Estimated by a model fitted to DFT

Formula	Functional	Work of separation [J/m²]
P6/mmm ThIr5(11-21) on P-62m TaN(10-10)	estimated r2SCAN+rVV10	4.6
orthorhombic AlTaO₄ (010)/half-Heusler ThNiSn (110) stack	estimated r2SCAN+rVV10	1.3